{"formula": "Si₃Te₂Se₉S", "sg": "Cmmm", "xc": "ML-DFT-r2SCAN", "hole mass [m_e]": 1.08}
{"formula": "ordered Ba₄.₅Sr₁.₅Al₃N₇", "sg": "P4̄m2", "xc": "ML-DFT-r2SCAN", "hole mass [m_e]": 2.17}
{"formula": "K4CdBr6", "sg": "R-3c", "xc": "ML-r2SCAN+rVV10", "hole mass [m_e]": 5.8}
{"formula": "CsNaThF₆", "sg": "P3̄", "xc": "ML-DFT-r2SCAN", "hole mass [m_e]": 15.6}
{"formula": "RbHg(NO3)Cl2", "sg": "P63/mmc", "xc": "ML-r2SCAN+rVV10, averaged at 300 K", "mean hole mass [mₑ]": 15.8}
{"formula": "Gd₄Cr₄SiO₂₀", "sg": "I4̄", "xc": "ML-DFT-r2SCAN", "hole mass [m_e]": 10.8}
{"formula": "ordered Zn₀.₅Cd₀.₅S", "sg": "I4̄2d", "xc": "ML-DFT-r2SCAN", "hole mass [m_e]": 0.87}
{"formula": "Fr2NaAl3F12", "sg": "R-3m", "xc": "ML-DFT-r2SCAN", "hole mass [m_e]": 16.5}
{"formula": "Cu2CdFe2O6", "sg": "P21/c", "xc": "ML-DFT-r2SCAN", "hole mass [m_e]": 3.02}
{"formula": "NaLi5MgTe4", "sg": "Cmcm", "xc": "ML-r2SCAN+rVV10", "hole mass [m_e]": 0.94}
{"formula": "TaV(PO₄)₃", "sg": "R3c", "xc": "ML-r2SCAN+U", "hole mass [m_e]": 10.3}
{"formula": "Ba₂Ni₃O₈", "sg": "C2/m", "xc": "ML-DFT-r2SCAN", "hole mass [m_e]": 3.4}
{"formula": "Li₄Hf₇S₁₆", "sg": "R3̄m", "xc": "ML-DFT-r2SCAN", "hole mass [m_e]": 1.07}
{"formula": "gallium vanadate", "sg": "P2₁/c", "xc": "ML-DFT-r2SCAN", "hole mass [m_e]": 3.3}
{"formula": "HfGeF6", "sg": "P2/c", "xc": "ML-r2SCAN+rVV10", "hole mass [m_e]": 2.39}
{"formula": "ZrTi₂N₄", "sg": "P4₁22", "xc": "ML-DFT-r2SCAN", "hole mass [m_e]": 0.75}
{"formula": "SrMgZnCdSe₂S₂", "sg": "Imm2", "xc": "ML-r2SCAN+rVV10", "hole mass [m_e]": 0.88}
{"formula": "La₂YSiAgTe₇", "sg": "P1̄", "xc": "ML-r2SCAN+rVV10", "hole mass [m_e]": 0.71}
{"formula": "Ca₂CuO₂Br", "sg": "R3̄m", "xc": "ML-DFT-r2SCAN", "hole mass [m_e]": 17.0}
{"formula": "Na₂TlCrBr₆", "sg": "R3", "xc": "ML-r2SCAN+U+rVV10", "hole mass [m_e]": 2.18}
{"formula": "CsK₃NbV₃N₈", "sg": "Fd3̄m", "xc": "ML-r2SCAN+rVV10", "hole mass [m_e]": 0.75}
{"formula": "ordered SrCd₀.₅Zn₀.₅OTe", "sg": "P3m1", "xc": "ML-r2SCAN+rVV10", "hole mass [m_e]": 0.69}
{"formula": "BiBO", "sg": "P2₁/c", "xc": "ML-DFT-r2SCAN", "hole mass [m_e]": 2.45}
{"formula": "Cs3PaS8", "sg": "I-42m", "xc": "ML-r2SCAN+rVV10", "hole mass [m_e]": 1.77}
{"formula": "Rb8Np8Nb7AsO48", "sg": "P21/m", "xc": "ML-DFT-r2SCAN", "hole mass [m_e]": 10.2}
{"formula": "Lu₂HfMg₃Zr₂N₈", "sg": "C2/c", "xc": "ML-DFT-r2SCAN", "hole mass [m_e]": 0.69}
{"formula": "K₆CdBr₈", "sg": "Fm3̄m", "xc": "ML-r2SCAN+rVV10", "hole mass [m_e]": 8.2}
{"formula": "AgBiSTe", "sg": "C2/c", "xc": "ML-DFT-r2SCAN", "hole mass [m_e]": 0.47}
{"formula": "Cu₃Sc₂USe₆", "sg": "C2/m", "xc": "ML-DFT-r2SCAN", "hole mass [m_e]": 3.3}
{"formula": "MnTaO₄", "sg": "P1̄", "xc": "ML-r2SCAN+U", "hole mass [m_e]": 3.7}
{"formula": "Li2CaMgSb2", "sg": "Pmc21", "xc": "ML-r2SCAN+rVV10", "hole mass [m_e]": 0.34}
{"formula": "KRb₄SbTe₇", "sg": "R3m", "xc": "ML-r2SCAN+rVV10", "hole mass [m_e]": 2.03}